Surrogate-model predictions

tetragonal rutile SnO2, nearest-neighbour pair of an empty O lattice site and an extra C atom between lattice sites | surrogate HSE06 | pair binding energy (v_O(0) + C_i(+2) → v_O–C_i(+2)) 1.62 eV
wurtzite AlN in P63mc, Fe at a site normally held by Al adjacent to the Al monovacancy | estimated HSE06 | Fermi-level-dependent binding energy at mid-gap 0.4 eV
ZnS in F-43m, 0 state of Ti interstitial, zinc-blende | ML-estimated HSE06 | kinetic barrier to long-range diffusion 1.11 eV
theta-Al2O3 in C2/m, nearest-neighbor pair of Y replacing an Al atom and a F_O substitution | surrogate HSE06 | energy lowering upon pairing, F_O(-1) + Y_Al(0) → F_O–Y_Al(-1) 1.21 eV
ZrO2 in P21/c, migration of interstitial rhenium, monoclinic, charge +3 | estimated HSE06 | energy barrier for diffusion (excluding formation) 2.9 eV
alpha-SnO in P4/nmm, Ba in place of one Sn atom beside a B_Sn substitution | surrogate HSE06 | reaction energy gain for B_Sn(-1) + Ba_Sn(0) → B_Sn–Ba_Sn(-1) 0.49 eV
MoS2 in P63/mmc, interstitial Cu diffusion, bulk 2H, charge 0 | ML-r2SCAN | hopping barrier for long-range diffusion 0.58 eV
monoclinic HfO2 in P21/c, complex of Cu at a Hf site and a N interstitial | surrogate HSE06 | binding energy at E_F = the host's own trapped hole's level 1.59 eV
AlAs in F-43m, migration of interstitial lanthanum, zinc-blende, charge +3 | surrogate r2SCAN | hopping barrier for long-range diffusion 1.64 eV
InGaZnO4 in P2/m, Fe_Ga-Re_Ga pair, an ordered alloy | ML-estimated HSE06 | complex binding energy for total charge +3 0.27 eV
bixbyite Y2O3, sodium atom at an interstitial site beside silicon substituting for yttrium | estimated HSE06 | complex binding energy, Si_Y(-1) + Na_i(+1) → Si_Y–Na_i(0) 0.92 eV
alpha-quartz GeO2 in P3121, Sr on Ge's site next to interstitial Be | ML-HSE06 | neutral-state association energy 7.8 eV
In0.5Ga0.5As, with In and Ga in alternate (001) planes (the real alloy is mostly random), complex of La in place of one Ga atom and interstitial Co | surrogate HSE06 | binding energy (positive if they attract) (La_Ga(0) + Co_i(+1) → La_Ga–Co_i(+1)) 0.15 eV
wurtzite ZnO in P63mc, F atom occupying an O site paired with Sb on the Zn site | estimated HSE06 (remark: shallow levels aren't counted) | +2/+1 charge-state transition energy above the VBM 2.08 eV
rhombohedral LaAlO3 in R-3c, Re atom occupying a La site beside Li substituting for La | ML-estimated HSE06 | binding energy (positive if they attract) (Li_La(-2) + Re_La(+3) → Li_La–Re_La(+1)) 1.13 eV
C in Fd-3m, B_int in the +3 charge state, diamond-cubic | ML-r2SCAN | diffusion barrier 1.43 eV